Estimated by a model fitted to DFT

estimated r2SCAN run on ZnSe, S_int^-2, zinc-blende finished: kinetic barrier to long-range diffusion = 1.22 eV
ML-predicted HSE06 run on Hf0.5Zr0.5O2 in hafnia's polar orthorhombic form, with Hf and Zr in alternate (001) planes, V_Hf defect in the first coordination shell of the Be-on-Zr substitution finished: stabilization energy of the pair in Be_Zr(-2) + v_Hf(-1) → Be_Zr–v_Hf(-3) = 0.63 eV
surrogate HSE06 run on rutile TiO2, Cu_i-N_i pair finished: binding energy (positive if they attract) (Cu_i(+2) + N_i(+1) → Cu_i–N_i(+3)) = 0.25 eV
ML-predicted HSE06 run on diamond, nearest-neighbour configuration of the O_C substitutional defect and a single Au atom replacing C (remark: shallow levels aren't counted) finished: transition level above valence band (-1/-2) = 4.1 eV
ML-estimated HSE06 run on zinc-blende GaP, complex of a Be atom at an interstitial site and interstitial Co (remark: shallow levels aren't counted) finished: +1/0 ionization level above the VBM = 1.86 eV
surrogate HSE06 run on CuAu-type InGaAs2, Si on Ga's site next to interstitial Li, an ordered alloy finished: binding energy (positive if they attract) (Si_Ga(+1) + Li_i(+1) → Si_Ga–Li_i(+2)) = -0.37 eV
ML-estimated HSE06 run on beta-Ga2O3 [C2/m], first-neighbour pair formed by a vacancy left by a missing O atom and Sc substituting for Ga finished: binding energy (positive if they attract) (Sc_Ga(0) + v_O(+2) → Sc_Ga–v_O(+2)) = -0.09 eV
surrogate HSE06 run on wurtzite GaN, complex of Sr substituting for Ga and Y replacing a Ga atom finished: binding energy of the -1 complex = -0.06 eV
ML-predicted HSE06 run on bulk hexagonal BN, vacancy of N next to interstitial K finished: binding energy (positive if they attract) (v_N(-1) + K_i(+1) → v_N–K_i(0)) = 3.12 eV
ML-predicted HSE06 run on wurtzite BeO, nearest-neighbour pair of the V_Be defect and a single Y atom replacing Be finished: binding energy of the complex formed via Y_Be(+1) + v_Be(-1) → Y_Be–v_Be(0) = 1.77 eV
estimated r2SCAN run on GaAs [F-43m], niobium hopping via vacancies, zinc-blende, on Ga's site, paired with a vacancy of Ga, charge -2 finished: migration energy = 2.07 eV
ML-predicted HSE06 run on monoclinic HfO2 [P21/c], Be replacing a Hf atom paired with a Sn_Hf substitution finished: charge-conserving binding energy for Be_Hf(-2) + Sn_Hf(-2) → Be_Hf–Sn_Hf(-4) = -0.16 eV
ML-predicted HSE06 run on diamond cubic Si [Fd-3m], 1NN complex of a single Al atom replacing Si with Ag substituting for Si finished: neutral-state association energy = 1.37 eV
ML-estimated HSE06 run on 2H-MoS2, nearest-neighbor pair of a H atom at an interstitial site and Mn at a Mo site finished: complex binding energy, Mn_Mo(0) + H_i(+1) → Mn_Mo–H_i(+1) = 0.15 eV
ML-estimated HSE06 run on zinc-blende CdTe, first-neighbour pair formed by one S atom in place of a host Te atom and one Cl atom in place of a host Te atom finished: fixed-charge binding energy for Cl_Te(+1) + S_Te(0) → Cl_Te–S_Te(+1) = 0.1 eV
ML-HSE06 run on 3C-SiC [F-43m], Be on C's site next to P on Si's site finished: neutral binding energy = 2.98 eV
ML-HSE06 hybrid DFT run on alpha-Al2O3 [R-3c], Cu on Al's site next to interstitial vanadium (V, which isn't a vacancy) (remark: shallow levels aren't counted) finished: (-1/-2) defect level above the top of the valence band = 7.22 eV
ML-HSE06 run on α-quartz SiO2 [P3221], N on O's site next to interstitial Cu finished: binding energy for all-neutral constituents = 4.74 eV
ML-HSE06 run on zinc-blende AlAs, +2 state of diffusing S interstitials finished: energy barrier for diffusion (excluding formation) = 1.27 eV
ML-estimated r2SCAN run on CaF2 [Fm-3m], interstitial Ga atoms [+3], fluorite-type finished: activation energy for migration = 1.88 eV
ML-estimated HSE06 run on monoclinic ZrO2, nearest-neighbour configuration of one Ca atom in place of a host Zr atom and the Cr interstitial finished: binding energy (positive if they attract) (Ca_Zr(-2) + Cr_i(+1) → Ca_Zr–Cr_i(-1)) = 0.81 eV
ML-HSE06 run on zinc-blende GaSb, K_Ga-N_i complex finished: energy gain upon K_Ga(0) + N_i(-1) → K_Ga–N_i(-1) = 0.78 eV
ML-HSE06 run on tetragonal SrTiO3 [I4/mcm], Ag_Sr-C_i complex (remark: shallow levels aren't counted) finished: transition level above valence band (0/-1) = 2.98 eV
surrogate HSE06 run on crystalline InGaZnO4, with Ga and Zn ordered in rows, O at an In site next to a Sn atom occupying an In site (remark: shallow levels aren't counted) finished: ε(+1/0) referenced to the valence band edge = 1.93 eV